ScTlPS₃ (space group Pnna) | ML-r2SCAN+rVV10 shifted to the HSE06 gap | direct optical absorption coefficient α at λ = 589 nm 0 per μm
silver copper fluoride (Ag₂CuF₄) (space group C2/m) | ML-r2SCAN shifted to the HSE06 gap | direct optical absorption coefficient α at λ = 589 nm 0 per μm
praseodymium aluminum carbide (PrAl₃C₃) (space group P6₃/mmc) | ML-r2SCAN shifted to the HSE06 gap | direct optical absorption coefficient α at λ = 589 nm 20 per μm
EuLu₂SiAt₄ (space group Imm2) | ML-r2SCAN+rVV10 shifted to the HSE06 gap | direct optical absorption coefficient α at λ = 589 nm 11 per μm
strontium actinium selenide (SrAc₂Se₄) (space group Fd3̄m) | ML-r2SCAN+rVV10 shifted to the HSE06 gap | direct optical absorption coefficient α at λ = 589 nm 0 per μm
TiBr2F (space group Immm) | ML-r2SCAN+U+rVV10 shifted to the HSE06 gap | direct optical absorption coefficient α at λ = 589 nm 0 per μm
YBiTe₃As₂Se₃ (space group R3m) | ML-r2SCAN+rVV10 shifted to the HSE06 gap | direct optical absorption coefficient α at λ = 589 nm 54 per μm
potassium thallium chloride (KTlCl₃) (space group R3̄) | ML-r2SCAN+rVV10 shifted to the HSE06 gap | direct optical absorption coefficient α at λ = 589 nm 0 per μm
calcium lanthanum niobium oxide (CaLa₂NbO₆) (space group C2/c) | ML-r2SCAN shifted to the HSE06 gap | direct optical absorption coefficient α at λ = 589 nm 4 per μm
lithium magnesium indium selenide (LiMg₂InSe₄) (space group I4̄2m) | ML-r2SCAN+rVV10 shifted to the HSE06 gap | direct optical absorption coefficient α at λ = 589 nm 0 per μm
radium manganese iron oxide (RaMn₂Fe₄O₁₁) (space group Cc) | ML-r2SCAN+U shifted to the HSE06 gap | direct optical absorption coefficient α at λ = 589 nm 0 per μm
CaMg₄P₃O₁₂ (space group Cc) | ML-r2SCAN+U shifted to the HSE06 gap | direct optical absorption coefficient α at λ = 589 nm 0 per μm
MgFeSbF₆ (space group P1) | ML-r2SCAN+U shifted to the HSE06 gap | direct optical absorption coefficient α at λ = 589 nm 0 per μm
C₁₂H₁₁BrN₂O₈ (space group C2/c) | ML-r2SCAN+rVV10 shifted to the HSE06 gap | direct optical absorption coefficient α at λ = 589 nm 0 per μm
Al4Hf3O12 (space group P1) | ML-r2SCAN shifted to the HSE06 gap | direct optical absorption coefficient α at λ = 589 nm 0 per μm
Pb4Se3I2 (space group C2/m) | ML-r2SCAN+rVV10 shifted to the HSE06 gap | direct optical absorption coefficient α at λ = 589 nm 3 per μm
KGeTaO₅ (space group C2/c) | ML-r2SCAN shifted to the HSE06 gap | direct optical absorption coefficient α at λ = 589 nm 0 per μm
BaBi₃O₄Cl₃ (space group I4mm) | ML-r2SCAN+rVV10 shifted to the HSE06 gap | direct optical absorption coefficient α at λ = 589 nm 0 per μm
BeSiSbP (space group Cc) | ML-r2SCAN shifted to the HSE06 gap | direct optical absorption coefficient α at λ = 589 nm 0 per μm
rubidium potassium gold oxide (RbK₂AuO₂) (space group Pnnm) | ML-r2SCAN shifted to the HSE06 gap | direct optical absorption coefficient α at λ = 589 nm 0 per μm
Ba₂MgSbAs (space group Cmc2₁) | ML-r2SCAN+rVV10 shifted to the HSE06 gap | direct optical absorption coefficient α at λ = 589 nm 8 per μm
Zn4B6O12Te (space group I-43m) | ML-r2SCAN shifted to the HSE06 gap | direct optical absorption coefficient α at λ = 589 nm 0 per μm
strontium manganese titanium oxide (Sr₂MnTiO₅) (space group Ima2) | ML-r2SCAN+U shifted to the HSE06 gap | direct optical absorption coefficient α at λ = 589 nm 0 per μm
sodium strontium scandium chloride (NaSrScCl₆) (space group P312) | ML-r2SCAN+rVV10 shifted to the HSE06 gap | direct optical absorption coefficient α at λ = 589 nm 0 per μm